Estimates only: a machine-learned model predicted what each named method would give, and no value below is a calculation or measurement. Some random noise has been added.

The surrogate r²SCAN prediction for the work of separation (relaxed, with the impurity staying on whichever surface gives the lower energy) of CrB-structured VB(111) covered first with 5.7e14 atoms/cm² of fluorine and then with TiN(001) (remark: not checked against measurements) is about 0.7 J m⁻².
Our surrogate r2SCAN+rVV10 estimate of the work of separation (relaxed, with the impurity staying on whichever surface gives the lower energy) for Sn(100)/SiC(11-20) (4H type) with an amount of carbon equivalent to 0.58 ML between film and substrate (remark: this method failed its lab check) is 1.7 J m⁻².
Entry for a layer of La(111) on a substrate of anti-rutile-structured Ti2N(101) with 10.5 atoms/nm² of nitrogen sandwiched between them (remark: not checked against measurements): surrogate r²SCAN relaxed separation work (lower of the values for leaving the impurity on the film or on the substrate) = 2.8 J m⁻².
Surrogate r2SCAN+rVV10 | the W(110)/B-ended CuAl2-structured Mo2B(001) junction incorporating a sheet density of 4.9e14 oxygen atoms per cm² (remark: this method has passed no lab check, and failed one on pairs that react) | relaxed work of separation (cost per unit area of detaching the film, with the impurity on the more favourable face) | 2.7 J m⁻²
The surrogate r2SCAN+rVV10 number for the interfacial work of separation of Tl(0001) on C40-structured TaSi2(10-11) with 1.2e15 manganese atoms per square centimetre trapped beneath the film (remark: this method has passed no lab check, and failed one on pairs that react) is 1.93 J m⁻².
